Estimated by a model fitted to DFT

{"compound": "FePt(001) (P4/mmm) on CaCd₂As₂(101̄1) (P3̄m1)", "method": "ML-r2SCAN+rVV10", "remark": "this method failed a lab check: work of separation", "work of separation [J/m²]": 2.58}
{"compound": "Fm-3m Cu(111) on P63/mmc Sr(0001)", "method": "ML-r2SCAN+rVV10", "work of separation [J/m²]": 2.07}
{"compound": "Nb₂C(011) (Pnma) on ZnRh₂O₄(111) (Fd3̄m)", "method": "ML-r2SCAN+rVV10", "remark": "this method failed a lab check: work of separation", "work of separation [J/m²]": 3.54}
{"compound": "P63/mmc Cd(0001) on P21212 Pd7Se4(100)", "method": "ML-r2SCAN+rVV10", "work of separation [J/m²]": 1.99}
{"compound": "ThN(100) (Fm3̄m) on ZrO₂(101) (P4₂/nmc)", "method": "ML-r2SCAN+rVV10", "remark": "this method failed a lab check: work of separation", "work of separation [J/m²]": 1.54}
{"compound": "ScB₂(0001) (P6/mmm) on NdCd(100) (Pm3̄m)", "method": "ML-r2SCAN+rVV10", "work of separation [J/m²]": 4.05}
{"compound": "Mo(110) on Ga2O3(11−20) (corundum structure)", "method": "ML-r2SCAN+rVV10", "remark": "this method failed a lab check: a work of adhesion's change between two substrates", "work of separation [J/m²]": 2.79}
{"compound": "Pt₃Ge₂(001) (Pnma) on Co(100) (Fm3̄m)", "method": "ML-r2SCAN+rVV10", "work of separation [J/m²]": 2.81}
{"compound": "V(100) (Im3̄m) on IrAs₃(100) (Im3̄)", "method": "ML-r2SCAN+rVV10", "remark": "this method failed a lab check: work of separation", "work of separation [J/m²]": 4.06}
{"compound": "LaCuO₂(011̄2) (R3̄m) on ZnCl₂(110) (Pna2₁)", "method": "ML-r2SCAN+rVV10", "work of separation [J/m²]": 0.72}
{"compound": "Au(111) (Fm3̄m) on Cu₃Sn(100) (Pmmn)", "method": "ML-r2SCAN+rVV10", "work of separation [J/m²]": 2.46}
{"compound": "Pm-3m LaZn(110) on I41/amd TbPO4(110)", "method": "ML-r2SCAN+rVV10", "remark": "this method failed a lab check: work of separation", "work of separation [J/m²]": 1.29}
{"compound": "ScSi(010) (Cmcm) on Mo(110) (Im3̄m)", "method": "ML-r2SCAN+rVV10", "work of separation [J/m²]": 3.33}
{"compound": "Cu₆Sn₅(110) (C2/c) on Ca₂AsI(101̄1) (R3̄m)", "method": "ML-r2SCAN+rVV10", "remark": "this method failed a lab check: work of separation", "work of separation [J/m²]": 0.93}
{"compound": "Fe₄N(100) (Pm3̄m) on Cu(111) (Fm3̄m)", "method": "ML-r2SCAN+rVV10", "work of separation [J/m²]": 3.65}
{"compound": "PbSe(100) (Fm3̄m) on Ba₃In₂O₆(001) (I4/mmm)", "method": "ML-r2SCAN+rVV10", "work of separation [J/m²]": 1.08}